{"formula": "rhombohedral LiYO2", "sg": "#166", "xc": "ML-HSE06, on the structure from r²SCAN", "electronic permittivity": 3.33}
{"formula": "triclinic ordered Hg2InTe3I0.5Br0.5", "sg": "#1", "xc": "ML-r2SCAN meta-GGA", "electronic permittivity by r2SCAN": 8.3}
{"formula": "orthorhombic SbMnSe2Br", "sg": "#62", "xc": "ML-HSE06 hybrid DFT", "electronic permittivity": 8.4}
{"formula": "AgO", "sg": "P21/c", "xc": "ML-r2SCAN meta-GGA", "electronic permittivity": 18.9}
{"formula": "rhombohedral LaCd3Sb3", "sg": "#148", "xc": "ML-HSE06 hybrid DFT", "electronic permittivity": 14.8}
{"formula": "TaBe21Si7P7S14Cl24", "sg": "Fmm2", "xc": "ML-r2SCAN meta-GGA", "electronic permittivity by r2SCAN": 3.83}
{"formula": "HClO3", "sg": "Amm2", "xc": "ML-r²SCAN and r²SCAN+rVV10", "electronic permittivity": 2.41}
{"formula": "SrOSe", "sg": "Cm", "xc": "ML-r2SCAN meta-GGA", "electronic permittivity by r2SCAN": 4.61}
{"formula": "triclinic MgNi3Mo5O18", "sg": "#2", "xc": "ML-r²SCAN+U and HSE06", "electronic permittivity": 4.21}
{"formula": "MgCdHg2Se4", "sg": "I-42m", "xc": "ML-HSE06 hybrid DFT", "electronic permittivity": 6.92}
{"formula": "trigonal FrCrP2Se6", "sg": "#163", "xc": "ML-HSE06 hybrid DFT", "electronic permittivity": 5.78}
{"formula": "La3O3S", "sg": "R-3", "xc": "ML-r2SCAN meta-GGA", "electronic permittivity": 7.32}
{"formula": "triclinic KMnGa2AgSe5", "sg": "#2", "xc": "ML-r2SCAN meta-GGA", "electronic permittivity": 5.97}
{"formula": "orthorhombic K3Na3SrBi4Te", "sg": "#33", "xc": "ML-HSE06 hybrid DFT", "electronic permittivity": 8.2}
{"formula": "orthorhombic RbInO2", "sg": "#61", "xc": "ML-HSE06 hybrid DFT", "electronic permittivity": 3.14}
{"formula": "MgSrFe4O8", "sg": "P-31m", "xc": "ML-HSE06 hybrid DFT", "electronic permittivity": 3.93}